| Compound | Space group | System | Theory | Surface energy σ [J/m^2] |
|---|---|---|---|---|
| Si2Se | Cmcm | (010) face | ML-r2SCAN+D4 | 0.10 |